Machine-learning estimates for possibly hypothetical materials:

Within ML-r²SCAN+D3, amorphous Te38Se34Si19Ge9 (remark: a learned potential made the glass) is found to have an estimated bandgap without tail states of 1.39 eV.
amorphous Si0.55Ta0.45OxNy (N/(N+O) = 0.35) was studied in ML-r2SCAN meta-GGA (remark: a learned potential made the glass), where its estimated bandgap with tail states equals 2.42 eV.
Within ML-r²SCAN+D3, amorphous Se51Ge24As14Ga11 (remark: a learned potential made the glass) is found to have an estimated bandgap without tail states of 1.59 eV.
Within ML-r2SCAN meta-GGA, amorphous SiO2-Y2O3-Ta2O5 (25.3 mol% Y2O3 and 8 mol% Ta2O5, balance SiO2) (remark: a learned potential made the glass) is found to have an estimated bandgap with tail states of 4.25 eV.
amorphous SiO2-MgO-TiO2-Y2O3 (31.2 mol% MgO, 26.9 mol% TiO2 and 7.5 mol% Y2O3, balance SiO2) was studied in ML-r2SCAN meta-GGA (remark: a learned potential made the glass), where its estimated bandgap with tail states equals 3.34 eV.
Within ML-r2SCAN meta-GGA, amorphous Si0.66Sc0.34OxNy (N/(N+O) = 0.3) (remark: a learned potential made the glass) is found to have an estimated bandgap with tail states of 3.20 eV.
amorphous Al75Se25 oxynitride with 20% N was studied in ML-HSE06 hybrid DFT (remark: a learned potential made the glass), where its estimated bandgap with tail states equals 3.89 eV.
Within ML-r2SCAN meta-GGA, amorphous Si0.74Ta0.26OxNy (N/(N+O) = 0.11) (remark: a learned potential made the glass) is found to have an estimated bandgap with tail states of 2.94 eV.
amorphous Te57Sb21Se12Si10 was studied in ML-r²SCAN+D3 (remark: a learned potential made the glass), where its estimated bandgap without tail states equals 1.13 eV.
Within ML-HSE06 hybrid DFT, amorphous SiO2-SrO-Ta2O5-Y2O3 (21.3 mol% SrO, 7.9 mol% Ta2O5 and 4.5 mol% Y2O3, balance SiO2) (remark: a learned potential made the glass) is found to have an estimated bandgap with tail states of 5.31 eV.
amorphous B0.82Ta0.11Sc0.07OxNy (N/(N+O) = 0.18) was studied in ML-HSE06 hybrid DFT (remark: a learned potential made the glass), where its estimated bandgap with tail states equals 4.03 eV.
amorphous Si0.87Al0.13OxNy (N/(N+O) = 0.37) was studied in ML-r2SCAN meta-GGA (remark: a learned potential made the glass), where its estimated bandgap with tail states equals 3.78 eV.
amorphous Si0.6Al0.31Y0.09OxNy (N/(N+O) = 0.38) was studied in ML-HSE06 hybrid DFT (remark: a learned potential made the glass), where its estimated bandgap with tail states equals 4.45 eV.
amorphous Si15Ge5S52Se28 was studied in ML-r²SCAN+D3 (remark: a learned potential made the glass), where its estimated bandgap without tail states equals 2.25 eV.
amorphous Al2O3-SiO2-La2O3-Ta2O5 (36.1 mol% SiO2, 8.2 mol% La2O3 and 6.6 mol% Ta2O5, balance Al2O3) was studied in ML-r2SCAN meta-GGA (remark: a learned potential made the glass), where its estimated bandgap with tail states equals 4.13 eV.
amorphous Se58Si24Ge18 was studied in ML-r²SCAN+D3 (remark: a learned potential made the glass), where its estimated bandgap without tail states equals 1.97 eV.
amorphous Ta2O5-SiO2 (44.9 mol% Ta2O5, balance SiO2) was studied in ML-r2SCAN meta-GGA (remark: a learned potential made the glass), where its estimated bandgap with tail states equals 3.87 eV.
Within ML-HSE06 hybrid DFT, amorphous Ge33Se30Ga14Te12Si11 (remark: a learned potential made the glass) is found to have an estimated bandgap without tail states of 1.72 eV.
Within ML-r2SCAN meta-GGA, amorphous SrO-MgO-SiO2 (31 mol% MgO and 23 mol% SiO2, balance SrO) (remark: a learned potential made the glass) is found to have an estimated bandgap with tail states of 3.72 eV.
Within ML-HSE06 hybrid DFT, amorphous Si74Mn26 oxynitride with 37% N (remark: a learned potential made the glass) is found to have an estimated bandgap with tail states of 3.39 eV.
Within ML-r²SCAN+D3, amorphous Te37Ge22S21Sb20 (remark: a learned potential made the glass) is found to have an estimated bandgap without tail states of 1.21 eV.
amorphous As68Si19Se13 was studied in ML-r²SCAN+D3 (remark: a learned potential made the glass), where its estimated bandgap without tail states equals 1.54 eV.
amorphous Al2O3-SiO2-Y2O3 (38.1 mol% Al2O3 and 11.2 mol% Y2O3, balance SiO2) was studied in ML-r2SCAN meta-GGA (remark: a learned potential made the glass), where its estimated bandgap with tail states equals 4.48 eV.
amorphous SiO2-Sc2O3-La2O3 (20.7 mol% Sc2O3 and 12.7 mol% La2O3, balance SiO2) was studied in ML-HSE06 hybrid DFT (remark: a learned potential made the glass), where its estimated bandgap with tail states equals 5.69 eV.